PaK$_{3}$Te$_{4}$ (010) [Cmmm, #65], from the bulk band edges
functional: ML-r2SCAN+rVV10
ionization energy: 4.05 eV

CrNi$_{3}$O$_{5}$ (101) [I4/mcm, #140], from the bulk band edges
functional: ML-r2SCAN+U
ionization energy: 5.64 eV

LiAgUS3 [Cmcm], (010) surface, from the bulk band edges
functional: ML-r2SCAN+rVV10
ionization energy: 4.59 eV

AuTlTeS$_{3}$ (001) [P2$_{1}$/m, #11], from the bulk band edges
functional: ML-DFT (r2SCAN)
ionization energy: 4.89 eV

ScAl7O12 [R3c], (12-32) surface, from the bulk band edges
functional: ML-DFT (r2SCAN)
ionization energy: 7.43 eV

NbMg$_{2}$N$_{3}$ (31$\bar{1}$) [C2/c, #15], from the bulk band edges
functional: ML-hybrid DFT (HSE06)
ionization energy: 4.96 eV

Ra2VTe4 [P21/m], (001) surface, from the bulk band edges
functional: ML-r2SCAN+rVV10
ionization energy: 3.48 eV

AgKCO$_{3}$ (111) [Ibca, #73], from the bulk band edges
functional: ML-DFT (r2SCAN)
ionization energy: 4.92 eV

AlTaO4 [C2/m], (010) surface, from the bulk band edges
functional: ML-DFT (r2SCAN)
ionization energy: 7.48 eV

ordered Hg$_{0.75}$Mg$_{0.25}$S (110) [P$\bar{4}$3m, #215], from the bulk band edges
functional: ML-r2SCAN+rVV10
ionization energy: 6.18 eV

VSr$_{2}$O$_{4}$Br (011) [Pbcm, #57], from the bulk band edges
functional: ML-DFT (r2SCAN)
ionization energy: 6.54 eV

MoSrO$_{4}$ (112) [I4$_{1}$/a, #88], from the bulk band edges
functional: ML-DFT (r2SCAN)
ionization energy: 7.63 eV

CoGeO$_{3}$ (001) [Cmcm, #63], from the bulk band edges
functional: ML-DFT (r2SCAN)
ionization energy: 6.48 eV

HfPtO$_{4}$ (001) [P2/c, #13], from the bulk band edges
functional: ML-hybrid DFT (HSE06)
ionization energy: 7.54 eV

WLaN$_{3}$ (10$\bar{1}$) [P2$_{1}$/m, #11], from the bulk band edges
functional: ML-DFT (r2SCAN)
ionization energy: 4.49 eV

CuRb$_{2}$Br$_{2}$I$_{2}$ (001) [Cmce, #64], from the bulk band edges
functional: ML-hybrid DFT (HSE06)
ionization energy: 6.72 eV

GaRbI$_{4}$ (001) [P2$_{1}$/c, #14], from the bulk band edges
functional: ML-r2SCAN+rVV10
ionization energy: 6.41 eV

Zr$_{3}$N$_{4}$ (100) [Fd$\bar{3}$m, #227], from the bulk band edges
functional: ML-DFT (r2SCAN)
ionization energy: 4.51 eV

BiY3Se6 [P21/m], (001) surface, from the bulk band edges
functional: ML-hybrid DFT (HSE06)
ionization energy: 5.61 eV

SnNa$_{2}$CuS$_{4}$ (001) [I222, #23], from the bulk band edges
functional: ML-DFT (r2SCAN)
ionization energy: 4.96 eV

Pr$_{2}$NCl$_{3}$ (010) [Ibam, #72], from the bulk band edges
functional: ML-r2SCAN+rVV10
remark: 4f levels left out
ionization energy: 6.54 eV

HfRhAs [F-43m], (100) surface, from the bulk band edges
functional: ML-DFT (r2SCAN)
ionization energy: 4.16 eV

Sn$_{2}$LiCl$_{5}$ (101) [I4/mcm, #140], from the bulk band edges
functional: ML-hybrid DFT (HSE06)
ionization energy: 7.24 eV

LuTlFr$_{2}$F$_{6}$ (010) [Fmm2, #42], from the bulk band edges
functional: ML-hybrid DFT (HSE06)
ionization energy: 6.37 eV